- amorphous Si43Al35Te13La9 oxide: ML-DFT-r2SCAN (remark: a learned potential made the glass) low-frequency dielectric constant 7.8
- amorphous Zn48In30B17Al5 oxide: ML-DFT-r2SCAN (remark: a learned potential made the glass) low-frequency dielectric constant 12.5
- amorphous In62Zn24Ge14 oxide: ML-DFT-r2SCAN (remark: a learned potential made the glass) low-frequency dielectric constant 14.6
- amorphous Si82La18 oxynitride with 81% N: ML-DFT-r2SCAN (remark: a learned potential made the glass) low-frequency dielectric constant 11.9